Pd2B on AlSb(001); ML-r2SCAN meta-GGA; interface energy 0.0 J/m²
Ti5Si3 on BAs(001); ML-r2SCAN meta-GGA; interface energy 1.0 J/m²
Sn4As3 contact on Si(110); ML-r2SCAN meta-GGA; interface energy 0.6 J/m²
YSb contact on InAlP2(110); ML-r2SCAN meta-GGA; interface energy 0.2 J/m²